* CsLa2RuO6 in P2_1/c, (011)-oriented surface: ML-r2SCAN ionization potential (IP) 2.99 eV
* AuPuO5 in P-1, (001) surface: ML-r2SCAN ionization potential (IP) 7.43 eV